Surrogate-model predictions

| Compound | Symmetry | System | Method | Remark | Result |
|---|---|---|---|---|---|
| wurtzite AlN | - | O_N-K_i complex | ML-HSE06 | shallow levels aren't counted | ε(+2/0) above the valence band maximum 4.15 eV |
| ZrSiO4 | I41/amd | P_Zr substitution paired with an Y_Zr substitution | ML-HSE06 | shallow levels aren't counted | energy of the +1/0 transition above the valence band top 0.49 eV |
| 4H-silicon carbide | #186 | Ni dopant on a C site next to a vanadium dopant on a C site | ML-HSE06 | shallow levels aren't counted | transition level above valence band (-1/-2) 2.89 eV |
| diamond cubic Si | - | Na_i defect with Cl substituting for Si as its nearest neighbour | estimated HSE06 | shallow levels aren't counted | +2/+1 thermodynamic level (from VBM) 0.5 eV |